Approximate values: calculated results with some random noise added.

For the E_seg,min for Au alloyed with Si (T = 750 K), the approximate r2SCAN value is -0.8 eV.
The value we adopt for the approximate r2SCAN E_seg,min of Ir alloyed with H (T = 550 K) is -0.9 eV.
Q: What is the approximate r2SCAN E_seg,min for Cu alloyed with Ni (T = 400 K)? A: -0.1 eV.
If you need the E_seg,min for W alloyed with Li (T = 700 K), approximate r2SCAN gives -0.9 eV.
Property: E_seg,min; system: Ru alloyed with O (T = 400 K); approximate r2SCAN value: -1.35 eV.
The approximate r2SCAN data give the E_seg,min for Au alloyed with Rh (T = 550 K) as -0.10 eV.
We report the approximate r2SCAN E_seg,min for Mg dissolved in Co (hcp) at 800 K as -0.41 eV.
